Approximate values: calculated results with some random noise added.

The approximate r2SCAN meta-GGA prediction for the vacancy formation energy of Sn migration by the vacancy mechanism in Ti (P63/mmc, hcp, on Ti's site, paired with a vacancy of Ti) is 2.11 eV.
Our approximate r2SCAN meta-GGA estimate of the vacancy formation energy for vacancy-mediated Re diffusion on the Cu sublattice in fcc copper (#225) (remark: The lowest form has the vacancy as far from the guest as the definition allows, so they may repel, and be kept together only by the definition) is about 1.42 eV.
The vacancy formation energy that approximate r2SCAN meta-GGA assigns to vacancy-mediated Nb diffusion on the Ir sublattice in fcc iridium (#225) is about 1.61 eV.
The approximate r2SCAN meta-GGA data give the vacancy formation energy for vacancy-mediated Mg diffusion on the Ru sublattice in hcp ruthenium (#194) as about 3.16 eV.
If you need the vacancy formation energy for vacancy-mediated Zr diffusion on the Mo sublattice in bcc molybdenum (#229), approximate r2SCAN meta-GGA gives 2.91 eV.
For a system consisting of W migration by the vacancy mechanism in Ta (Im-3m, bcc, on Ta's site, paired with a vacancy of Ta), the approximate r2SCAN meta-GGA vacancy formation energy is 3.06 eV.
Based on approximate r2SCAN meta-GGA, the vacancy formation energy for vacancy-mediated Ta diffusion on the Ru sublattice in hcp ruthenium (#194) is estimated at about 2.46 eV.
Approximate r2SCAN meta-GGA puts the vacancy formation energy for vacancy-mediated vanadium diffusion on the Ti sublattice in hcp titanium (#194) (remark: The search reached its limit of time before it had tried every likely hop, so a lower path is likelier than usual) at 2.35 eV.
The vacancy formation energy obtained with approximate r2SCAN meta-GGA for vacancy-mediated Si diffusion on the Ti sublattice in hcp titanium (#194) is 2.52 eV.
Q: What is the approximate r2SCAN meta-GGA vacancy formation energy for vacancy-mediated Mg diffusion on the Ni sublattice in fcc nickel (#225)? A: 1.61 eV.
